Estimated by a model fitted to DFT

Crystal, Method, Remark, Ideal work of separation (W_sep) [J m-2]
orthorhombic perovskite NdRhO3(011) covered by tetragonal PdHg(101), ML-estimated r2SCAN+rVV10, this method failed a lab check: work of separation, 1.66